# Predictions of a model fitted to DFT (not first-principles results)

We ran ML-r2SCAN meta-GGA on RbLiF2 (C2/c) (at 300 K) and found that its k_L (no isotope scattering) is 1.3 W/mK.
When Y4Cu3Ag9Te3S9 (I41/a) (evaluated at temperature T = 300 K) is calculated with ML-r2SCAN meta-GGA, the k_L (no isotope scattering) is 0.4 W/mK.
We ran ML-r2SCAN meta-GGA on Sc2Bi2Se3S3 (R3c) (evaluated at temperature T = 300 K) and found that its k_L (no isotope scattering) is 2.0 W/mK.
We ran ML-r2SCAN+rVV10 on Rb3ScS3 (Cmce) (at 300 K) and found that its k_L (no isotope scattering) is 0.6 W/mK.
We ran ML-r2SCAN meta-GGA on SrSeO4 (strontium selenate) (I41/a) (evaluated at temperature T = 300 K) and found that its k_L (no isotope scattering) is 3 W/mK.
We ran ML-r2SCAN+rVV10 on KOsBr6 (R-3m) (evaluated at temperature T = 300 K) and found that its k_L (no isotope scattering) is 0.4 W/mK.
When Mg2Pd3O8 (R-3m) (evaluated at temperature T = 300 K) is calculated with ML-r2SCAN meta-GGA, the k_L (no isotope scattering) is 24 W/mK.
When In3CuSb2Se3 (P-1) (at 300 K) is calculated with ML-r2SCAN+rVV10, the k_L (no isotope scattering) is 1.5 W/mK.
We ran ML-r2SCAN meta-GGA on Ba3WO6 (tribarium tungstate) (R-3) (evaluated at temperature T = 300 K) and found that its k_L (no isotope scattering) is 2.8 W/mK.
We ran ML-r2SCAN+rVV10 on AgPt2S4 (P1) (evaluated at temperature T = 300 K) and found that its k_L (no isotope scattering) is 3.2 W/mK.
When zinc-blende SnSi is calculated with ML-r2SCAN meta-GGA, the lattice contribution to the thermal conductivity at room temperature (directional average, single isotope per element, r2SCAN + BTE) is 101 W/mK.
We ran ML-r2SCAN meta-GGA on RbZnAs (P4/nmm) and found that its lattice contribution to the thermal conductivity at room temperature (directional average, single isotope per element, r2SCAN + BTE) is 2.1 W/mK.